Machine-learning estimates, not calculations

## 4H-SiC, vanadium incorporated on the Si sublattice next to vanadium incorporated on the C sublattice
surrogate hybrid DFT (HSE06) results
remark: shallow levels aren't counted
transition level above valence band (0/-1): 2.45 eV

## bixbyite Y2O3, beryllium on the yttrium site paired with a Zn_Y substitution
surrogate HSE06 results
energy lowering upon pairing, Be_Y(0) + Zn_Y(0) → Be_Y–Zn_Y(0): 1.08 eV

## bulk 2H-MoS2, nearest-neighbor pair of a sodium interstitial and the molybdenum vacancy
ML-estimated HSE06 results
energy gain upon v_Mo(-3) + Na_i(+1) → v_Mo–Na_i(-2): 1.85 eV

## zinc-blende SiGe (F-43m), complex of a single Cu interstitial and Zr occupying one Ge site at nearest-neighbour separation, an ordered alloy
ML-predicted HSE06 results
fixed-charge binding energy (q = +1): 0.34 eV

## Hf0.5Zr0.5O2 in hafnia's polar orthorhombic form, with Hf and Zr in alternate (001) planes, Mn_int in the +2 charge state
ML-estimated HSE06 results
energy barrier for diffusion (excluding formation): 2.5 eV

## diamond cubic Si (Fd-3m), substitutional P on the Si site as a nearest neighbour of interstitial Co
surrogate HSE06 results
charge-neutral pair binding energy: 0.24 eV

## rhombohedral LiTaO3, N_O bound to a nearest-neighbour O vacancy in charge state -1
surrogate r2SCAN results
energy barrier for diffusion (excluding formation): 3.28 eV

## NiSi2 (Fm-3m), substitutional Ag on the Si sublattice diffusing with a Si vacancy, fluorite-type
surrogate r2SCAN results
rate-limiting migration barrier: 1.82 eV